# Output of a DFT surrogate for known or invented materials (not calculations)

We ran ML-r2SCAN and r2SCAN+rVV10 on MgCd3Te4 (P-43m) and found that its static dielectric constant is 10.

When Ga2AlAsTe3 (P2221) is calculated with ML-HSEsol, the static dielectric constant is 11.

We ran ML-r2SCAN and r2SCAN+rVV10 on Li4Y3AlPo8 (P-1) and found that its static dielectric constant is 20.

When BPS$_3$Sr$_3$ (P6$_3$/mmc, #194) is calculated with ML-r²SCAN, the static dielectric constant is 11.

When Te$_3$Y$_2$ (P-31c, #163) is calculated with ML-r2SCAN and r2SCAN+rVV10, the static dielectric constant is 15.

When Mg$_3$Ni$_2$O$_5$ (P1, #1) is calculated with ML-r2SCAN+U, the static dielectric constant is 11.

We ran ML-r2SCAN and HSE06 on FeGaLu$_3$Mo$_2$S$_{12}$ (P-1, #2) and found that its static dielectric constant is 14.

We ran ML-r²SCAN on Al$_4$O$_9$P$_2$ (P2$_1$/c, #14) and found that its static dielectric constant is 6.5.

We ran ML-r²SCAN on Cs2U3Al2RhO15 (R-3m, #166) and found that its static dielectric constant is 15.

We ran ML-r²SCAN on GeLiO$_4$Rh (Imma, #74) and found that its static dielectric constant is 9.

We ran ML-r²SCAN on LiO$_4$RbSe (P6$_3$, #173) and found that its static dielectric constant is 5.6.

When InSeI (I41/a) is calculated with ML-HSE, the static dielectric constant is 8.

We ran ML-r²SCAN on Ca2Nb3SbN8 (Pnc2) and found that its static dielectric constant is 46.

We ran ML-HSE on Ag$_2$CdS$_4$Si (Pc, #7) and found that its static dielectric constant is 8.

We ran ML-PBEsol+U on CdF$_6$Pt (R-3, #148) and found that its static dielectric constant is 5.3.

When CdGeN$_4$SnZn (P-1, #2) is calculated with ML-r²SCAN, the static dielectric constant is 12.

We ran ML-r²SCAN on Cr$_2$Na$_2$O$_7$ (P-1, #2) and found that its static dielectric constant is 7.

We ran ML-r²SCAN on Ba$_2$MgO$_6$Te (P2$_1$/c, #14) and found that its static dielectric constant is 15.

When GeHfO$_8$Ti$_2$ (I-42m, #121) is calculated with ML-r2SCAN and HSE06, the static dielectric constant is 31.

When Ca$_2$F$_3$O$_2$ (Cc, #9) is calculated with ML-r2SCAN+U and HSE06, the static dielectric constant is 8.

When As$_4$CdIn$_4$S (R3m, #160) is calculated with ML-r²SCAN, the static dielectric constant is 15.

We ran ML-r²SCAN on Na$_2$S$_2$SeZr (C2/m, #12) and found that its static dielectric constant is 17.

When Ag$_2$AsBiS$_4$ (Imma, #74) is calculated with ML-r²SCAN, the static dielectric constant is 142.

We ran ML-r²SCAN on AsP$_3$Si$_3$Tl (P4$_2$/mnm, #136) and found that its static dielectric constant is 13.